Formula	Space group	System	Method	Remark	Result
a-AlTiZrLaO$_{x}$ (Al:Ti:Zr:La = 46:23:19:12)	-	-	ML-r2SCAN+rVV10	a learned potential made the glass	Young's modulus 127 GPa
HoAu$_{2}$In	Fm$\bar{3}$m	-	ML-DFT (r2SCAN)	-	plasma frequency 6.6 eV
PbGaO3	P21/m	-	ML-r2SCAN+U	-	hole mass 2.3 m_e
YAl$_{3}$N$_{4}$	Cm	(010)-oriented surface, from the bulk band edges	ML-hybrid DFT (HSE06)	-	ionization energy 4.5 eV